Estimates, from a fitted model

# ML-estimated elastic constant C33 [GPa]; ML-estimated thermal conductivity [W/mK]; ML-estimated formation enthalpy [eV/atom]; ML-estimated Debye temperature θ_D [K]; ML-estimated atomic volume [Å³]
Al2Ni2YN | 250 21.8 -0.90 453 13.77
ErSi2Ru3 | 325 15.1 -0.75 412 15.28
Cr2Ga3P5O20 | 108 3.93 -2.43 488 12.48
Mg0.99Mn0.01H2O2 | 48.8 15.7 -1.92 576 8.19
ZnH10N4 | 51 3.26 -0.27 402 8.70
In5CuSr | 91 44.1 -0.29 217 24.7
LiTi | 57 26.0 0.07 352 18.55
Sr4NbI3F10 | 45.6 0.96 -3.39 214 20.5
GeBr1.6I0.4 | 22.9 0.83 -0.54 140 30.7
Tm2Zn2SiO7 | 257 2.63 -3.08 444 11.77
HoAl2Zr2C | 217 17.1 -0.69 404 18.45
K0.99Rb0.01H4F5 | 28.1 1.92 -1.98 269 11.76
SmGe2Rh2 | 210 18.4 -0.92 318 17.62
MoZnO2 | 293 13.5 -1.64 414 11.80
Ag3SbS4 | 61 0.487 -0.17 180 23.6
Ag3Cr2NaO8 | 92 0.92 -1.29 258 13.86
MnBi2O4 | 107 1.99 -1.50 240 16.09
Pb0.9Sn0.1 | 61 16.8 -0.03 102 30.2
CaCs2Te2 | 25.7 0.82 -1.47 116 47.0
Sn29Ho3Si4P10 | 109 9.4 -0.25 228 24.6
KNiBr3 | 41.7 1.01 -1.24 159 27.5
tetragonal GaAsS4 (I-4) | 43.6 2.84 -0.42 242 23.4
Fe2CeSi2 | 178 6.4 -0.60 398 16.06